Machine-learning estimates (not simulated directly)

We ran ML-r2SCAN with HSE06's shift on amorphous Hf64Lu36 oxynitride with 62% N (remark: a learned potential made the glass; this method failed a lab check) and found that its predicted Tauc gap is 3.0 eV.

When glassy 69.1ZrO$_2$-23.5La$_2$O$_3$-7.4SiO$_2$ (mol%) is calculated with ML-r2SCAN with HSE06's shift (remark: a learned potential made the glass; this method failed a lab check), the predicted Tauc gap is 5.3 eV.

We ran ML-r2SCAN with HSE06's shift on glassy Si$_{53}$Te$_{47}$ (remark: a learned potential made the glass; this method failed a lab check) and found that its predicted Tauc gap is 1.1 eV.

When amorphous Ti83Ba17 oxide is calculated with ML-r2SCAN with HSE06's shift (remark: a learned potential made the glass; this method failed a lab check), the predicted Tauc gap is 4.2 eV.

When glassy 49.1SiO$_2$-22.7P$_2$O$_5$-28.2GeO$_2$ (mol%) is calculated with ML-r2SCAN with HSE06's shift (remark: a learned potential made the glass; this method failed a lab check), the predicted Tauc gap is 5.8 eV.

We ran ML-r2SCAN with HSE06's shift on glassy 52Al$_2$O$_3$-48B$_2$O$_3$ (mol%) (remark: a learned potential made the glass; this method failed a lab check) and found that its predicted Tauc gap is 6.7 eV.

We ran ML-r2SCAN with HSE06's shift on amorphous Al64Si29Sc7 oxide (remark: a learned potential made the glass; this method failed a lab check) and found that its predicted Tauc gap is 6.1 eV.

When glassy 66TiO$_2$-34TeO$_2$ (mol%) is calculated with ML-r2SCAN with HSE06's shift (remark: a learned potential made the glass; this method failed a lab check), the predicted Tauc gap is 3.7 eV.

We ran ML-r2SCAN with HSE06's shift on amorphous Zr64Ta28Ti8 oxide (remark: a learned potential made the glass; this method failed a lab check) and found that its predicted Tauc gap is 4.6 eV.

We ran ML-r2SCAN with HSE06's shift on amorphous Ga31Ge19Se50 (remark: a learned potential made the glass; this method failed a lab check) and found that its predicted Tauc gap is 1.2 eV.

When glassy Zr$_{0.53}$La$_{0.47}$O$_{0.706}$N$_{0.706}$ is calculated with ML-r2SCAN with HSE06's shift (remark: a learned potential made the glass; this method failed a lab check), the predicted Tauc gap is 3.0 eV.

We ran ML-r2SCAN with HSE06's shift on glassy 76ZnO-12WO$_3$-12HfO$_2$ (mol%) (remark: a learned potential made the glass; this method failed a lab check) and found that its predicted Tauc gap is 3.5 eV.

When glassy 41.8Nb$_2$O$_5$-42.6SiO$_2$-15.6WO$_3$ (mol%) is calculated with ML-r2SCAN with HSE06's shift (remark: a learned potential made the glass; this method failed a lab check), the predicted Tauc gap is 4.2 eV.

When glassy 44.9Bi$_2$O$_3$-55.1SiO$_2$ (mol%) is calculated with ML-r2SCAN with HSE06's shift (remark: a learned potential made the glass; this method failed a lab check), the predicted Tauc gap is 3.8 eV.

We ran ML-r2SCAN with HSE06's shift on amorphous Hf59La25Si10Al6 oxide (remark: a learned potential made the glass; this method failed a lab check) and found that its predicted Tauc gap is 5.7 eV.

We ran ML-r2SCAN with HSE06's shift on glassy Sb$_{24}$Si$_{13}$As$_{45}$Ge$_{18}$ (remark: a learned potential made the glass; this method failed a lab check) and found that its predicted Tauc gap is 0.5 eV.

We ran ML-r2SCAN with HSE06's shift on glassy Te$_{0.75}$Hf$_{0.25}$O$_{0.211}$N$_{1.193}$ (remark: a learned potential made the glass; this method failed a lab check) and found that its predicted Tauc gap is 2.2 eV.

We ran ML-r2SCAN with HSE06's shift on amorphous B41S38Si21 oxide (remark: a learned potential made the glass; this method failed a lab check) and found that its predicted Tauc gap is 7.3 eV.

When glassy In$_{24}$Ge$_{38}$Se$_{38}$ is calculated with ML-r2SCAN with HSE06's shift (remark: a learned potential made the glass; this method failed a lab check), the predicted Tauc gap is 0.4 eV.

We ran ML-r2SCAN with HSE06's shift on glassy Si$_{17}$Te$_{44}$Se$_{39}$ (remark: a learned potential made the glass; this method failed a lab check) and found that its predicted Tauc gap is 0.9 eV.

When glassy 69ZrO$_2$-31BaO (mol%) is calculated with ML-r2SCAN with HSE06's shift (remark: a learned potential made the glass; this method failed a lab check), the predicted Tauc gap is 5.2 eV.

We ran ML-r2SCAN with HSE06's shift on amorphous Si69Zn31 oxynitride with 45% N (remark: a learned potential made the glass; this method failed a lab check) and found that its predicted Tauc gap is 4.1 eV.

When glassy 63.7HfO$_2$-24.6TiO$_2$-11.7La$_2$O$_3$ (mol%) is calculated with ML-r2SCAN with HSE06's shift (remark: a learned potential made the glass; this method failed a lab check), the predicted Tauc gap is 4.5 eV.

When amorphous Ta78Zr16Hf6 oxide is calculated with ML-r2SCAN with HSE06's shift (remark: a learned potential made the glass; this method failed a lab check), the predicted Tauc gap is 4.7 eV.